Learned estimates of DFT results (not simulated directly)

Calculations on niobium selenide (Nb2Se3) (P21/m) with ML-DFT-r2SCAN yield an enthalpy of formation of -0.99 eV per atom. Calculations on a SiGe (Ge fraction 0.4375)/SiSn (Sn fraction 0.0625) heterostructure, coherently strained to (110)-oriented Si0.75Ge0.25 with ML-HSE06 + SOC (remark: this method failed a lab check) yield a valence band offset ΔEv (positive if lower in the second layer) of 0.19 eV. Calculations on a film of Ba2PCl(10-14) [R-3m] on Sr2NI(0001) [R-3m] with ML-r²SCAN+rVV10 (remark: this method failed a lab check) yield a work of separation per unit area of 0.28 J m-2. Calculations on a (1 1 2)-oriented surface of barium silver fluoride (BaAg2F8) (I422) (from the bulk band edges) with ML-DFT-HSE06 yield an ionization potential (IP) of 10.28 eV. Calculations on Mg4In8Cu3Pd3 intermetallic (P4/mmm) with ML-DFT-r2SCAN yield a modulus of rigidity (G) of 29.6 GPa. Calculations on the Hf3Sc/a-SiO2 interface with ML-DFT-r2SCAN (remark: a learned potential made the glass; this method failed a lab check) yield a Φm,eff of 3.52 eV. With an ML model of the study of adsorption in HSE06+D4 (starting from r²SCAN's structures), we obtain for the (001) surface of Ba8Sr2In (P-1) a HSE06-D4 Ead of S of -3.34 eV. Calculations on MnGa13FeNi2 intermetallic (P63/mmc) with ML-DFT-PBEsol yield a resistivity ρ at 300 K of 52 uOhm cm.